1. KZn2O4 [Pmmn], (010) surface: ML-r²SCAN work function Φ 4.0 eV
2. Mo2Cu2CoScO11 [P3m1]: ML-r2SCAN+U m_h 9 mₑ